Estimated by a model fitted to DFT

At the estimated HSE06 level, a defect pair of Be substituting for Mo and O substituting for S in 2H-moly disulfide (remark: shallow levels aren't counted) shows a transition level above valence band (-2/-3) of 1.12 eV. According to ML-estimated HSE06, a defect pair of a substitutional Au atom and Co at an interstitial site in diamond cubic elemental silicon (space group Fd-3m) (remark: shallow levels aren't counted) has a transition level above valence band (0/-1) of 0.76 eV. At the estimated r²SCAN level, interstitial As (As_i) diffusion in beryllium monoxide (space group P63mc) (wurtzite, singly negative) shows a migration barrier of 1.42 eV. At the ML-estimated HSE06 level, a defect pair of Ag substituting for Zn and Mg substituting for Zn in zinc blende ZnS (remark: shallow levels aren't counted) shows a transition level above valence band (0/-1) of 0.64 eV. At the surrogate HSE06 level, a defect pair of W substituting for Hf and a Hf monovacancy in hafnium zirconate (space group Pc) (ordered arrangement of the alloy atoms) shows a binding energy (positive if they attract) (between neutral defects) of 4.08 eV. At the estimated HSE06 level, a defect pair of Ga substituting for P and C at an interstitial site in zinc blende indium monophosphide (remark: shallow levels aren't counted) shows a transition level above valence band (0/-1) of 1.26 eV. At the ML-estimated HSE06 level, interstitial Pd (Pd_i) diffusion in magnesium monoxide (space group Fm-3m) (rock-salt, singly positive) shows a migration barrier of 0.51 eV. According to surrogate HSE06, a defect pair of As substituting for O and C substituting for Hf in polar orthorhombic hafnium(IV) oxide (space group Pca21) (remark: shallow levels aren't counted) has a transition level above valence band (+7/+5) of 0.81 eV. According to ML-HSE06, O on C's site next to interstitial Cr in 4H-SiC (space group P63mc) (remark: shallow levels aren't counted) has a transition level above valence band (+2/+1) of 1.37 eV. According to surrogate HSE06, a defect pair of Si substituting for F and vanadium at an interstitial site in calcium difluoride (space group Fm-3m) has a binding energy (positive if they attract) (between neutral defects) of 5.24 eV. According to estimated HSE06, a defect pair of Sn substituting for Ge and an O monovacancy in tetragonal germanium(IV) oxide has a binding energy (positive if they attract) (Sn_Ge(0) + v_O(0) → Sn_Ge–v_O(0)) of 0.87 eV. According to surrogate HSE06, N on O's site next to interstitial Co in monoclinic ZrO2 (space group P21/c) (remark: shallow levels aren't counted) has a transition level above valence band (+1/0) of 3.03 eV.